# Learned estimates of DFT results for known or invented materials

a-SiO₂/boron oxide/a-HfO₂ heterostructure with an interlayer cation sheet density of 3.6×10¹⁴ cm⁻² | ML-r2SCAN meta-GGA (remark: a learned potential made the glass; this method failed a lab check; the HfO2 is largely crystalline) | threshold voltage shift -0.140 V
amorphous SiO₂/HfO₂ with a mixed-oxide dipole layer (75% Nb, 25% Ge) | ML-r2SCAN meta-GGA (remark: a learned potential made the glass; this method failed a lab check; the HfO2 is largely crystalline) | threshold voltage shift -0.188 V
amorphous SiO₂/HfO₂ with a mixed-oxide dipole layer (50% Cs, 50% Dy) | ML-r2SCAN meta-GGA (remark: a learned potential made the glass; this method failed a lab check; the HfO2 is largely crystalline) | threshold voltage shift -1.156 V
amorphous SiO₂/HfO₂ with a mixed-oxide dipole layer (50% Nd, 50% Tb) | ML-r2SCAN meta-GGA (remark: a learned potential made the glass; this method failed a lab check; the HfO2 is largely crystalline) | threshold voltage shift -0.507 V
amorphous SiO₂/HfO₂ with a mixed-oxide dipole layer (75% Mo, 25% Sn) | ML-r2SCAN meta-GGA (remark: a learned potential made the glass; this method failed a lab check; the HfO2 is largely crystalline) | threshold voltage shift -0.230 V
amorphous SiO₂/HfO₂ with a mixed-oxide dipole layer (75% In, 25% Sr) | ML-r2SCAN meta-GGA (remark: a learned potential made the glass; this method failed a lab check; the HfO2 is largely crystalline) | threshold voltage shift -0.513 V
amorphous SiO₂/HfO₂ with a mixed-oxide dipole layer (50% Bi, 50% Ge) | ML-r2SCAN meta-GGA (remark: a learned potential made the glass; this method failed a lab check; the HfO2 is largely crystalline) | threshold voltage shift -0.489 V
amorphous SiO₂/HfO₂ with a mixed-oxide dipole layer (75% P, 25% Pa) | ML-r2SCAN meta-GGA (remark: a learned potential made the glass; this method failed a lab check; the HfO2 is largely crystalline) | threshold voltage shift -0.555 V
amorphous SiO₂/HfO₂ with a mixed-oxide dipole layer (75% Al, 25% Sm) | ML-r2SCAN meta-GGA (remark: a learned potential made the glass; this method failed a lab check; the HfO2 is largely crystalline) | threshold voltage shift -0.081 V
amorphous SiO2/HfO2 with an oxide layer of Sn, at 10.9×10¹⁴ cations/cm² | ML-r2SCAN meta-GGA (remark: a learned potential made the glass; this method failed a lab check; the HfO2 is largely crystalline) | threshold voltage shift -0.016 V
amorphous SiO₂/HfO₂ with a mixed-oxide dipole layer (75% Al, 25% Rb) | ML-r2SCAN meta-GGA (remark: a learned potential made the glass; this method failed a lab check; the HfO2 is largely crystalline) | threshold voltage shift -0.569 V
amorphous SiO2/HfO2 with an oxide layer of 50% Ca and 50% Pb | ML-r2SCAN meta-GGA (remark: a learned potential made the glass; this method failed a lab check; the HfO2 is largely crystalline) | threshold voltage shift -0.888 V